Within ML-DFT (PBEsol), tetragonal Ni5Pd2Fe (I4/mmm, #139) is found to have a room-temperature resistivity of 3.14 micro-ohm cm.
1L WSe2 in contact with VTe2 was studied in ML-r2SCAN+rVV10, where its unrelaxed separation energy per unit area equals 0.29 J m⁻².
Within ML-r2SCAN meta-GGA, amorphous Cu73Ta17P10 (remark: a learned potential made the glass) is found to have a mass density of 10.31 g/cm^3.
rhombohedral TiGa2CoO6 (R3, #146) was studied in ML-r2SCAN+U (remark: without LO-TO splitting), where its highest-frequency Γ mode without LO–TO splitting equals 705 cm^-1.
the In0.125Al0.5Ga0.375Sb–InAs heterointerface, (001) orientation, at the in-plane lattice constant of InP was studied in ML-HSE06 + spin-orbit coupling (remark: this method failed a lab check), where its valence band offset E_v(In0.125Al0.5Ga0.375Sb) − E_v(InAs) equals 0.59 eV.
Within ML-r2SCAN meta-GGA, trigonal AlCuBaAg2As3 (P3m1, #156) is found to have an estimated E_gap of 0.00 eV.
Within ML-r2SCAN meta-GGA, tetragonal Sn2AgCuLa (I-4m2, #119) is found to have a Drude plasma energy ħΩ_p of 4.35 eV.
Within ML-HSE06 hybrid DFT, a Br-on-Se substitution (BrSe) in orthorhombic AuLaBaSeS2 (Cmcm, #63) (remark: further charges may be stable) is found to have a transition level ε(0/-1) measured from the VBM of 2.02 eV.
Fm-3m Al(111) on Pmn21 Cu2CdSiS4(010) was studied in ML-r2SCAN+rVV10 with HSE06 band edges (remark: this method failed a lab check), where its n-type barrier height equals 0.79 eV.
amorphous Ni70Mg30 oxynitride with 29% N was studied in ML-r2SCAN+rVV10 (remark: a learned potential made the glass), where its Young modulus equals 110 GPa.
Within ML-r2SCAN+rVV10, orthorhombic Sn2Se2S (Immm, #71) is found to have a bulk modulus of 42.9 GPa.
Within ML-r2SCAN meta-GGA, tetragonal AuNi4Y2Ge3 (P-4m2, #115) is found to have a Drude plasma energy ħΩ_p of 4.37 eV.
A (110)-oriented surface of tetragonal SnY5Se4 (I4/m, #87) was studied in ML-r2SCAN+rVV10, where its specific surface energy equals 0.96 J m⁻².
monoclinic PtMo2GaNbO12 (Cc, #9) was studied in ML-r2SCAN+rVV10, where its shear modulus equals 44.0 GPa.
Within ML-r2SCAN meta-GGA, orthorhombic ZnMgSiS4 (Pmmm, #47) is found to have a high-frequency dielectric constant of 4.80.
orthorhombic V2CaO6 (Amm2, #38) was studied in ML-HSE06 hybrid DFT, where its high-frequency dielectric constant equals 3.52.